According to ML-r2SCAN, La₇YMnNi₇Ge₄ in P3̄m1 has a predicted band gap of 0.00 eV.

At the ML-r2SCAN+rVV10 level, amorphous C₀.₅₅Sb₀.₃₁H₀.₁₄ (2.434 g/cc) (remark: a learned potential made the glass) shows a modulus of elasticity of 122 GPa.

According to ML-r2SCAN+rVV10, Ni2HfTiS6 in P3m1 has an enthalpy of formation of -1.14 eV per atom.

At the ML-r2SCAN+rVV10 level, actinium titanium tantalum oxide (AcTiTaO₆) in C2 shows a shear modulus of 58 GPa.